Mg2ZnTe3 (Cc) by ML-GW (G0W0 from HSE06) -> estimated band gap 3.69 eV
melt-quenched amorphous Te₀.₄₆Se₀.₂₇Sb₀.₂₂S₀.₀₅ by ML-r2SCAN+rVV10 (remark: a learned potential made the glass) -> formation energy -0.01 eV/atom
Br in Ag at 750 K by ML-r2SCAN meta-GGA -> free energy of segregation to grain boundaries -0.50 eV
ZnTe(100) (F4̄3m) grown on Mg₃NF₃(100) (Pm3̄m), fit 2 by ML-r2SCAN+rVV10 with HSE06 band edges -> valence offset (film less substrate) 2.33 eV
La on c-BN(110) by ML-r2SCAN with HSE06 band edges (remark: this method failed a lab check) -> electron barrier 2.59 eV
Ir1 Sc3 Sn3 (C2/m) by ML-r2SCAN meta-GGA -> plasma frequency 2.42 eV
scandium (Sc) (C2/m), dilute Ga solute by ML-r2SCAN+rVV10 -> heat of solution from its element -1.25 eV
Cl13 Cs3 K1 Mn4 Rb1 (C2) by ML-r2SCAN+U+rVV10 -> hole mass 11.2 m_e
MgI₂(011̄1) (P3̄m1) on top of Ge₂ON₂(010) (Cmc2₁) by ML-r2SCAN+rVV10 (remark: this method failed a lab check) -> work of separation 0.86 J/m²
Ir in Al at 650 K by ML-r2SCAN meta-GGA -> free energy of segregation to grain boundaries -0.63 eV
Fe20 Ge3 Hf2 O40 (R3m) by ML-HSE06, on the structure from r2SCAN+U -> electronic permittivity 4.72
YLuAl4N6 (I212121) by ML-B3LYP -> static dielectric constant 12.1
cadmium germanium phosphide (CdGeP₂) (I4̄2d), substitutional Al on the Ge site (Al_Ge), in the growth that favours it most by ML-r2SCAN with HSE06 band edges (remark: further charges may be stable) -> formation energy with Fermi level in mid gap 0.07 eV
ordered Sn₀.₅Si₀.₅ (Pnma), neutral vacant Sn site (Va_Sn), Sn-rich by ML-r2SCAN meta-GGA -> formation energy 1.92 eV
Ba3 O1 Rb2 (Pmmn) by ML-r2SCAN meta-GGA -> bulk modulus 8.0 GPa
GaN(0001) covered by LaSi₂ by ML-r2SCAN meta-GGA -> interface energy 0.67 J/m²
monolayer WS2 on VN(100) by ML-r2SCAN+rVV10 with HSE06 band edges (remark: this method failed a lab check) -> electron barrier 0.30 eV
Al4 Co11 Ge2 Si1 (P4̄2m) by ML-r2SCAN, quasi-harmonic to first order -> mean linear thermal expansion at 300 K by r2SCAN 10.6 10⁻⁶/K
melt-quenched amorphous S₀.₅₁Se₀.₂₃Ga₀.₁₄Si₀.₁₂ by ML-r2SCAN+D3 (remark: a learned potential made the glass) -> formation energy -0.38 eV/atom
Ba2 N2 Zn1 (I4/mmm), substitutional Li on the Zn site (Li_Zn) by ML-r2SCAN with HSE06 band edges (remark: further charges may be stable) -> transition level above valence band (0/-1) 0.20 eV
a-Nd₀.₆Si₀.₄O₁.₇/ML MoS₂ by ML-r2SCAN with hybrid band edges (remark: a learned potential made the glass; this method failed a lab check; 4f levels left out) -> electron barrier 3.41 eV
Br2 Cs2 I4 U1 (P1̄) by ML-HSE06 hybrid DFT -> estimated band gap 2.74 eV
Ge in the Cu matrix (T = 450 K) by ML-r2SCAN meta-GGA -> free energy of segregation to grain boundaries -0.40 eV
AlAs(001) covered by ErSb by ML-r2SCAN meta-GGA -> interface energy 0.57 J/m²